Machine-learned estimates follow: all values approximate what the named method would give, and none is a calculation or measurement. Some random noise has been added.

At the estimated HSE06 level, the Eb (neutral pair from neutral constituents, > 0 is attractive) for a Pt substitutional adjacent to a W substitutional in Si-I is 0.2 eV.
Modelling substitutional Ca on the Si site neighboring substitutional Be on the Si site (Ca_Si–Be_Si) in zinc-blende SiGe (F-43m, cubic, ordered alloy) with estimated HSE06, one finds that the association energy (neutral pair from neutral constituents, > 0 is attractive) is 1.11 eV.
Our estimated HSE06 estimate of the binding energy (positive if they attract) (between neutral defects) for Ta on Si's site next to interstitial Co in zinc-blende SiGe (F-43m, an ordered alloy) is 1.6 eV.
Q: What is the estimated HSE06 capture energy (drop in energy on adding one neutral interstitial to the neutral cluster) for the H interstitial held at a cluster of two Al substituted next to a vacancy in Ge? A: about 2.0 eV.
If you need the incremental binding energy (separate cluster and interstitial minus the combined complex, all neutral) for the Mn_i defect attached to a vacancy whose nearest neighbours include one P in α-Ge, estimated HSE06 gives 4.3 eV.
With the estimated HSE06 functional, the complex binding energy (neutral pair from neutral constituents, energy cost of separating the pair) for a substitutional chlorine impurity neighboring a substitutional zirconium impurity in diamond cubic Si (No. 227) works out to about 2.3 eV.
For the Eb for neutral pair from neutral constituents (positive means attraction) of Na_Si-B_Si in Si-I, estimated HSE06 yields 1.2 eV.
For the zinc-iron pair (Zn_Ge–Fe_i) in diamond-cubic Ge (#227), the binding energy of the complex (neutral defects, energy released on pairing) at the estimated HSE06 level of theory is 1.2 eV.
The predicted association energy for neutral defects (> 0 is attractive) for aluminum on a lattice site next to strontium on a lattice site in Ge, using estimated HSE06, is about 0.60 eV.
Our estimated HSE06 estimate of the E_bind (positive = bound) for neutral pair from neutral constituents for the ruthenium–tin complex (Ru_Ge–Sn_Ge) in diamond-cubic Ge (Fd3̄m) is about 0.26 eV.
Evaluating the binding energy (positive if they attract) (between neutral defects) for the complex formed by a substitutional Cd dopant and a substitutional Zr dopant in diamond cubic Si with estimated HSE06 gives about 1.3 eV.
According to estimated HSE06, the E_bind (> 0 is attractive) for neutral defects for the nickel-hydrogen pair (Niᵢ–H_Si) in silicon equals about 3.2 eV.
